Crystal & Symmetry & System & Theory & Remark & (+/0) charge transition level below the CBM [eV] \\
\hline
Cs$_2$Ca$_3$Si$_5$O$_{14}$ & C2/c & Cr incorporated on the Si sublattice (Cr$_{Si}$) & ML-r²SCAN with HSE06 band edges & further charges may be stable & 4.51 \\